Machine-learning estimates, not calculations

Q: What does ML-estimated r²SCAN+rVV10 give for Nb$_4$O$_5$ (101)/TaAs (001)?
A: The work of separation (WoS) is 3.1 J/m^2.

Task: estimate the ML-estimated r²SCAN+rVV10 result for Ta-ended ε-TaN-type TaN (0001) with a Tl (0001) overlayer (remark: this method has passed no lab check, and failed one on pairs that react).
Answer: interfacial cleavage energy 2.8 J/m^2

Task: estimate the ML-estimated r²SCAN+rVV10 result for CuGaTe$_2$ (110)/RbLuS$_2$ (10$\bar{1}$4).
Answer: work of separation (WoS) 0.46 J/m^2

Task: estimate the ML-estimated r²SCAN+rVV10 result for P63/mmc WB2(10-12) on I41md TaAs(103).
Answer: work of separation (WoS) 2.41 J/m^2

Q: What does ML-estimated r²SCAN+rVV10 give for I4/mcm Co2B(110) on Cmcm TiSi2(010)?
A: The work of separation (WoS) is 4.89 J/m^2.

Q: What does ML-estimated r²SCAN+rVV10 give for V$_2$AlC (0001)/Bi$_2$O$_2$Se (103) (remark: this method failed a lab check: work of separation)?
A: The work of separation (WoS) is 3.4 J/m^2.

Q: What does ML-estimated r²SCAN+rVV10 give for ZrNi$_3$ (0001)/VRh$_3$ (100)?
A: The work of separation (WoS) is 4.68 J/m^2.

Q: What does ML-estimated r²SCAN+rVV10 give for TiSi (001) with an AgMg (110) overlayer (remark: this method has passed no lab check, and failed one on pairs that react)?
A: The interfacial cleavage energy is 1.9 J/m^2.